Surrogate-model predictions

{"compound": "orthorhombic YGe3(010)/tetragonal SrMoO4(001) interface", "method": "ML-estimated r2SCAN+rVV10", "remark": "this method failed a lab check: work of separation", "separation work [J m⁻²]": 1.5}
{"compound": "cubic KF(100)/monoclinic HfSe3(001) interface", "method": "ML-estimated r2SCAN+rVV10", "separation work [J m⁻²]": 0.2}
{"compound": "orthorhombic TaB(010)/cubic LaS(100) interface", "method": "ML-estimated r2SCAN+rVV10", "separation work [J m⁻²]": 2.2}
{"compound": "cubic Cu3Au(100)/rhombohedral GeTe(11-20) interface", "method": "ML-estimated r2SCAN+rVV10", "remark": "this method failed a lab check: work of separation", "separation work [J m⁻²]": 1.7}
{"compound": "Ccce AuSn4(001) on R-3m SnSb2Te4(0001)", "method": "ML-estimated r2SCAN+rVV10", "remark": "this method failed a lab check: work of separation", "separation work [J m⁻²]": 0.4}
{"compound": "hexagonal YGa2(0001)/orthorhombic Li2PdO2(001) interface", "method": "ML-estimated r2SCAN+rVV10", "remark": "this method failed a lab check: work of separation", "separation work [J m⁻²]": 3.1}
{"compound": "hexagonal Mg(10-10)/tetragonal La2O2Te(103) interface", "method": "ML-estimated r2SCAN+rVV10", "remark": "this method failed a lab check: work of separation", "separation work [J m⁻²]": 0.8}
{"compound": "hexagonal TaS2(0001)/tetragonal AgGaTe2(110) interface", "method": "ML-estimated r2SCAN+rVV10", "remark": "this method failed a lab check: work of separation", "separation work [J m⁻²]": 0.3}
{"compound": "cubic Ni3Si(100)/monoclinic CoGe(110) interface", "method": "ML-estimated r2SCAN+rVV10", "separation work [J m⁻²]": 4.2}
{"compound": "hexagonal VB2(10-12)/orthorhombic OsP2(101) interface", "method": "ML-estimated r2SCAN+rVV10", "remark": "this method failed a lab check: work of separation", "separation work [J m⁻²]": 3.7}
{"compound": "Nb(110) on BaO(110) (rock salt structure)", "method": "ML-estimated r2SCAN+rVV10", "remark": "this method failed a lab check: a work of adhesion's change between two substrates", "ideal work of separation (W_sep) [J m⁻²]": 1.7}
{"compound": "tetragonal Nb3Si(110)/cubic Fe3O4(111) interface", "method": "ML-estimated r2SCAN+rVV10", "separation work [J m⁻²]": 3.3}
{"compound": "hexagonal La(0001)/cubic Mg2Sn(111) interface", "method": "ML-estimated r2SCAN+rVV10", "remark": "this method failed a lab check: work of separation", "separation work [J m⁻²]": 1.6}
{"compound": "hexagonal Ti2GaC(0001)/cubic Rh(100) interface", "method": "ML-estimated r2SCAN+rVV10", "separation work [J m⁻²]": 6.4}
{"compound": "P-3m1 Ni2In3(01-11) on P4/mcc TaTe4(100)", "method": "ML-estimated r2SCAN+rVV10", "separation work [J m⁻²]": 1}
{"compound": "Ti(0001) in contact with Ti5Si3(10−10) (Mn5Si3 type)", "method": "ML-estimated r2SCAN+rVV10", "remark": "this method has passed no lab check, and failed one on pairs that react", "ideal work of separation (W_sep) [J m⁻²]": 4.3}